Estimates, from a fitted model

Columns: ML-estimated bulk modulus [GPa]; ML-estimated highest zone-centre phonon frequency [cm⁻¹]
Nb2C is 240, 642
YbEuAgSbP is 55, 244
MgCo2Sb2 (I4/mmm) is 80, 304
Ca2Tc2O7 is 160, 734
Li3GdRu2O9 is 100, 782
Rb3MgF5 is 35, 410
Ni3Te4 is 67, 232
Sc2Sn2O7 (Fd-3m) is 210, 792
GeH2Se2 is 11, 2202
Sc0.62Ir2In1.38 is 200, 250
orthorhombic Ti2O (Pbcn) is 190, 516
EuPd is 57, 121
Al2O(TeO4)2 is 170, 878
Pr2SrFe2O7 (I4/mmm) is 150, 669
Ir0.08Os0.92 is 400, 226
Sn0.92Si0.08Ge2Te4 is 27, 286
cubic KCa4C3N6 (Im-3m) is 66, 1921
Bi3.42Mo3Cl3.58 is 42, 307
Fe0.96Ni0.04O is 150, 442
GaH2N is 31, 2630
Ni3As is 180, 302
Ba2FeReN6 is 90, 1047
As0.09P0.91 is 27, 497
Eu3SnO (Pnma) is 56, 228
BeBiPt is 120, 408
SrZn5P4 is 68, 314
Rh2SnPd is 200, 212
Ti4GaP3 is 150, 417
Be3Ga2Ti6O18 is 170, 937
Na(OsGa3)4 is 120, 300
PrB12 is 210, 1107
La3Tm2H15 is 72, 1569